# Values estimated by a neural network (not calculations)

La0.5Bi0.5Al0.25Sc0.75O3/KxAg1−xNbO3 (x = 0.5) interface, coherently strained to (001)-oriented SrHf0.25Ti0.75O3 / an ML model of a dielectric-dependent hybrid with spin–orbit coupling (remark: this method failed a lab check) / band offset VBM(first layer) − VBM(second layer) 0.48 eV
β-Al0.75Ga1.25O3/β-Al0.5In0.25Ga1.25O3 on β-Al0.5In0.5GaO3(−201) / an ML model of a dielectric-dependent hybrid with spin–orbit coupling (remark: this method failed a lab check) / band offset VBM(first layer) − VBM(second layer) -0.17 eV
NaNbO3/SrHfxTi1−xO3 (x = 0.25) interface, coherently strained to (001)-oriented BaZr0.5Sn0.5O3 / an ML model of a dielectric-dependent hybrid with spin–orbit coupling (remark: this method failed a lab check) / band offset VBM(first layer) − VBM(second layer) 0.13 eV
β-(AlxGa1−x)2O3 (x = 0.625)/β-(AlxGa1−x)2O3 (x = 0.25) interface, coherently strained to (001)-oriented β-Al0.5In0.25Ga1.25O3 / an ML model of a dielectric-dependent hybrid with spin–orbit coupling (remark: this method failed a lab check) / band offset VBM(first layer) − VBM(second layer) -0.21 eV
Sr0.5Pb0.5SnO3/BaTi0.75Ge0.25O3 on BaHf0.25Ti0.75O3(001) / an ML model of a dielectric-dependent hybrid with spin–orbit coupling (remark: this method failed a lab check) / band offset VBM(first layer) − VBM(second layer) 0.25 eV
BiScxIn1−xO3 (x = 0.5)/PbZrxTi1−xO3 (x = 0.25) interface, coherently strained to (001)-oriented KTa0.5Nb0.5O3 / an ML model of a dielectric-dependent hybrid with spin–orbit coupling (remark: this method failed a lab check) / band offset VBM(first layer) − VBM(second layer) -0.13 eV
Ba0.5Pb0.5Zr0.5Sn0.5O3/SrxPb1−xTiO3 (x = 0.5) interface, coherently strained to (001)-oriented LaAl0.5Y0.5O3 / an ML model of a dielectric-dependent hybrid with spin–orbit coupling (remark: this method failed a lab check) / band offset VBM(first layer) − VBM(second layer) -0.66 eV
SrSnO3/KTaO3 interface, coherently strained to (001)-oriented KTa0.25Nb0.75O3 / an ML model of a dielectric-dependent hybrid with spin–orbit coupling (remark: this method failed a lab check) / band offset VBM(first layer) − VBM(second layer) -0.46 eV
β-AlxIn1−xGaO3 (x = 0.75)/β-(AlxGa1−x)2O3 (x = 0.75) interface, coherently strained to (010)-oriented β-Ga2O3 / an ML model of a dielectric-dependent hybrid with spin–orbit coupling (remark: this method failed a lab check) / band offset VBM(first layer) − VBM(second layer) 0.15 eV
SrSnO3/K0.5Ag0.5Ta0.75Sb0.25O3 interface, coherently strained to (001)-oriented SrHfO3 / an ML model of a dielectric-dependent hybrid with spin–orbit coupling (remark: this method failed a lab check) / band offset VBM(first layer) − VBM(second layer) -0.57 eV
KNbO3/LaIn0.5Lu0.5O3 on LaGa0.25Sc0.75O3(001) / an ML model of a dielectric-dependent hybrid with spin–orbit coupling (remark: this method failed a lab check) / band offset VBM(first layer) − VBM(second layer) -0.15 eV
PbHfxTi1−xO3 (x = 0.75)/La0.5Y0.5Al0.75Sc0.25O3 interface, coherently strained to (001)-oriented Ca0.5Pb0.5Sn0.5Ti0.5O3 / an ML model of a dielectric-dependent hybrid with spin–orbit coupling (remark: this method failed a lab check) / band offset VBM(first layer) − VBM(second layer) 1.02 eV
BaxSr1−xTiO3 (x = 0.5)/KTaO3 interface, coherently strained to (001)-oriented NaNbO3 / an ML model of a dielectric-dependent hybrid with spin–orbit coupling (remark: this method failed a lab check) / band offset VBM(first layer) − VBM(second layer) 0.57 eV
PbSnxTi1−xO3 (x = 0.75)/CaHfO3 interface, coherently strained to (001)-oriented LaScO3 / an ML model of a dielectric-dependent hybrid with spin–orbit coupling (remark: this method failed a lab check) / band offset VBM(first layer) − VBM(second layer) 0.93 eV
Ba0.5Sr0.5Hf0.5Sn0.5O3/BaxSr1−xZrO3 (x = 0.5) interface, coherently strained to (001)-oriented PbHfO3 / an ML model of a dielectric-dependent hybrid with spin–orbit coupling (remark: this method failed a lab check) / band offset VBM(first layer) − VBM(second layer) -0.14 eV
β-AlInxGa1−xO3 (x = 0.5)/β-Al1.25In0.25Ga0.5O3 interface, coherently strained to (001)-oriented β-Al1.5In0.5O3 / an ML model of a dielectric-dependent hybrid with spin–orbit coupling (remark: this method failed a lab check) / band offset VBM(first layer) − VBM(second layer) 0.26 eV
β-AlGaO3/β-AlIn0.5Ga0.5O3 on β-Al0.25Ga1.75O3(010) / an ML model of a dielectric-dependent hybrid with spin–orbit coupling (remark: this method failed a lab check) / band offset VBM(first layer) − VBM(second layer) 0.02 eV
LaAlxLu1−xO3 (x = 0.5)/CaxPb1−xSnO3 (x = 0.5) interface, coherently strained to (001)-oriented NaNbO3 / an ML model of a dielectric-dependent hybrid with spin–orbit coupling (remark: this method failed a lab check) / band offset VBM(first layer) − VBM(second layer) -0.55 eV
PbZrxTi1−xO3 (x = 0.5)/BaxPb1−xTiO3 (x = 0.5) interface, coherently strained to (001)-oriented SrSn0.5Ti0.5O3 / an ML model of a dielectric-dependent hybrid with spin–orbit coupling (remark: this method failed a lab check) / band offset VBM(first layer) − VBM(second layer) 0.09 eV
PbTiO3/SrZrO3 on SrZr0.75Hf0.25O3(001) / an ML model of a dielectric-dependent hybrid with spin–orbit coupling (remark: this method failed a lab check) / band offset VBM(first layer) − VBM(second layer) 1.53 eV
LaSc0.5In0.5O3/LaScO3 on PrScO3(001) / an ML model of a dielectric-dependent hybrid with spin–orbit coupling (remark: this method failed a lab check) / band offset VBM(first layer) − VBM(second layer) 0.01 eV
β-Al0.75In0.25GaO3/β-Al0.5Ga1.5O3 on β-Al0.25Ga1.75O3(−201) / an ML model of a dielectric-dependent hybrid with spin–orbit coupling (remark: this method failed a lab check) / band offset VBM(first layer) − VBM(second layer) 0.10 eV
β-(InxGa1−x)2O3 (x = 0.25)/β-(InxGa1−x)2O3 (x = 0.125) interface, coherently strained to (010)-oriented β-Al0.5Ga1.5O3 / an ML model of a dielectric-dependent hybrid with spin–orbit coupling (remark: this method failed a lab check) / band offset VBM(first layer) − VBM(second layer) 0.09 eV
KTaxNb1−xO3 (x = 0.75)/NaNbO3 interface, coherently strained to (001)-oriented SrTiO3 / an ML model of a dielectric-dependent hybrid with spin–orbit coupling (remark: this method failed a lab check) / band offset VBM(first layer) − VBM(second layer) -0.02 eV